Surrogate-model predictions for real and hypothetical materials (not simulated directly).

ML-r2SCAN+U and HSE06 gives CoCu4Au2F16 (cobalt copper gold fluoride) (#55) a static εr of 5.6.

ML-r2SCAN+rVV10 with HSE06 band edges predicts that Cl at an interstitial site in AlZnSbTe (#160) (growth conditions giving the lowest defect formation energy) (remark: further charges may be stable) has an energy of defect formation with the Fermi level at the gap centre of 2.5 eV.